{"compound": "ZrZn2/In2AsP(110) interface", "method": "ML-r2SCAN with HSE06 band edges", "remark": "this method failed a lab check", "E_c − E_F at the interface [eV]": -0.17}